Q: What does ML-r2SCAN with HSE06's shift give for melt-quenched amorphous Si0.81Hf0.09B0.1O0.78N0.78 (remark: a learned potential made the glass; this method failed a lab check)?
A: The estimated optical band gap Eg from the Tauc plot is 4.31 eV.

Q: What does ML-r2SCAN with HSE06's shift give for melt-quenched amorphous Se64Ge19Te12As5 (remark: a learned potential made the glass; this method failed a lab check)?
A: The estimated optical band gap Eg from the Tauc plot is 1.47 eV.

Task: estimate the ML-r2SCAN with HSE06's shift result for melt-quenched amorphous S73As25Se2 (remark: a learned potential made the glass; this method failed a lab check).
Answer: estimated optical band gap Eg from the Tauc plot 2.14 eV

Task: estimate the ML-r2SCAN with HSE06's shift result for amorphous Si94Zr6 oxynitride with 39% N (remark: a learned potential made the glass; this method failed a lab check).
Answer: estimated optical band gap Eg from the Tauc plot 4.18 eV

Task: estimate the ML-r2SCAN with HSE06's shift result for melt-quenched amorphous Ta0.6Al0.4O1.43N0.45 (remark: a learned potential made the glass; this method failed a lab check).
Answer: estimated optical band gap Eg from the Tauc plot 3.78 eV

Q: What does ML-r2SCAN with HSE06's shift give for melt-quenched amorphous SiO2-B2O3-ZrO2 (molar ratio 81.6:14.9:3.4) (remark: a learned potential made the glass; this method failed a lab check)?
A: The estimated optical band gap Eg from the Tauc plot is 6.77 eV.

Task: estimate the ML-r2SCAN with HSE06's shift result for melt-quenched amorphous SnO2-In2O3-WO3 (molar ratio 53.8:25:21.2) (remark: a learned potential made the glass; this method failed a lab check).
Answer: estimated optical band gap Eg from the Tauc plot 3.15 eV

Q: What does ML-r2SCAN with HSE06's shift give for melt-quenched amorphous Si0.46Al0.3Y0.17Zr0.07O0.88N0.59 (remark: a learned potential made the glass; this method failed a lab check)?
A: The estimated optical band gap Eg from the Tauc plot is 4.20 eV.

Q: What does ML-r2SCAN with HSE06's shift give for melt-quenched amorphous Ag44Te37Zr19 (remark: a learned potential made the glass; this method failed a lab check)?
A: The estimated optical band gap Eg from the Tauc plot is 1.46 eV.

Q: What does ML-r2SCAN with HSE06's shift give for melt-quenched amorphous Te40Se33As27 (remark: a learned potential made the glass; this method failed a lab check)?
A: The estimated optical band gap Eg from the Tauc plot is 0.90 eV.

Task: estimate the ML-r2SCAN with HSE06's shift result for amorphous Al74Zr26 oxide (remark: a learned potential made the glass; this method failed a lab check).
Answer: estimated optical band gap Eg from the Tauc plot 5.54 eV

Q: What does ML-r2SCAN with HSE06's shift give for melt-quenched amorphous Hf56Si22S22 (remark: a learned potential made the glass; this method failed a lab check)?
A: The estimated optical band gap Eg from the Tauc plot is 2.90 eV.

Task: estimate the ML-r2SCAN with HSE06's shift result for amorphous Si95Al5 oxynitride with 59% N (remark: a learned potential made the glass; this method failed a lab check).
Answer: estimated optical band gap Eg from the Tauc plot 5.03 eV

Task: estimate the ML-r2SCAN with HSE06's shift result for melt-quenched amorphous ZrO2-Al2O3-SiO2 (molar ratio 62.9:14.3:22.9) (remark: a learned potential made the glass; this method failed a lab check).
Answer: estimated optical band gap Eg from the Tauc plot 5.39 eV

Q: What does ML-r2SCAN with HSE06's shift give for melt-quenched amorphous Te66S19Ge15 (remark: a learned potential made the glass; this method failed a lab check)?
A: The estimated optical band gap Eg from the Tauc plot is 0.69 eV.

Task: estimate the ML-r2SCAN with HSE06's shift result for melt-quenched amorphous SiO2-doped HfO2 (18 mol% SiO2) (remark: a learned potential made the glass; this method failed a lab check).
Answer: estimated optical band gap Eg from the Tauc plot 5.64 eV